Estimated by a model fitted to DFT

Task: estimate the ML-estimated HSE06 result for the Cu_i-Cu_i complex in monoclinic HfO2 (P21/c) (remark: shallow levels aren't counted).
Answer: distance of the +2/0 level below the conduction band 1.28 eV